Surrogate-model predictions

{"compound": "CuZn(110)/polar orthorhombic hafnia-type ZrO2(210) interface", "method": "surrogate r2SCAN+rVV10", "remark": "this method failed a lab check: a work of adhesion's change between two substrates", "work of interfacial separation per unit area [J m-2]": 0.99}
{"compound": "Pm-3m TiRe(111) on Fddd TiSi2(010)", "method": "surrogate r2SCAN+rVV10", "interface separation energy [J m-2]": 5.13}
{"compound": "Bi(0001)/InTaO4(−111) interface", "method": "surrogate r2SCAN+rVV10", "remark": "this method failed a lab check: a work of adhesion's change between two substrates", "work of interfacial separation per unit area [J m-2]": 0.43}
{"compound": "MnF2(100) with an Ag(110) overlayer", "method": "surrogate r2SCAN+rVV10", "remark": "this method failed a lab check: work of separation", "interface separation energy [J m-2]": 0.54}
{"compound": "K3Sb(10-10) with a Mo2C(101) overlayer", "method": "surrogate r2SCAN+rVV10", "remark": "this method failed a lab check: work of separation", "interface separation energy [J m-2]": 1.19}
{"compound": "YCu5(10-10) with a FePt(100) overlayer", "method": "surrogate r2SCAN+rVV10", "interface separation energy [J m-2]": 3.63}
{"compound": "Bi2OS2(001) with a ScSb(100) overlayer", "method": "surrogate r2SCAN+rVV10", "remark": "this method failed a lab check: work of separation", "interface separation energy [J m-2]": 0.88}
{"compound": "Fm-3m Cu(100) on P212121 BaGeO3(001)", "method": "surrogate r2SCAN+rVV10", "remark": "this method failed a lab check: work of separation", "interface separation energy [J m-2]": 0.77}
{"compound": "tetragonal BaTiO3(110) with an YMg(100) overlayer", "method": "surrogate r2SCAN+rVV10", "remark": "this method failed a lab check: work of separation", "interface separation energy [J m-2]": 2.28}
{"compound": "Ni(111)/IrSi(011) interface", "method": "surrogate r2SCAN+rVV10", "remark": "this method has passed no lab check, and failed one on pairs that react", "work of interfacial separation per unit area [J m-2]": 3.75}
{"compound": "Pt2Te3(0001) with an YB12(111) overlayer", "method": "surrogate r2SCAN+rVV10", "interface separation energy [J m-2]": 1.03}
{"compound": "SiC(110) (F-43m) with a B6P(10-11) overlayer", "method": "surrogate r2SCAN+rVV10", "interface separation energy [J m-2]": 4.63}